Estimated by a model fitted to DFT

## Fm-3m La(100) on R-3 MgTiO3(0001)
ML-r²SCAN+rVV10 results
remark: this method failed a lab check: work of separation
work of separation W_sep: 1.81 J/m^2